Estimated by a model fitted to DFT

Q: What does ML-predicted HSE06 give for a strontium atom occupying a hafnium lattice site next to a molybdenum atom occupying a hafnium lattice site (Sr_Hf–Mo_Hf) in monoclinic HfO₂ (space group P2₁/c)?
A: The binding energy of the complex ((Mo_Hf-Sr_Hf) (q = -3) from Mo_Hf (q = -1) + Sr_Hf (q = -2), positive = bound) is -0.34 eV.

Task: estimate the ML-estimated r2SCAN result for Niᵢ diffusion in diamond-cubic Ge (+1 charge state).
Answer: migration barrier 0.09 eV

Q: What does surrogate HSE06 give for a fluorine atom occupying a carbon lattice site next to an aluminum atom occupying a carbon lattice site (F_C–Al_C) in 4H-SiC (space group P6₃mc)?
A: The binding energy of the complex ((Al_C-F_C) (q = +3) from Al_C (q = 0) + F_C (q = +3), positive = bound) is 0.93 eV.

Task: estimate the ML-estimated HSE06 result for Ca on Hf's site next to Zn on Hf's site in HfZrO4 (space group Pc) (an ordered alloy) (remark: shallow levels aren't counted).
Answer: E(+/0) - E_VBM 0.52 eV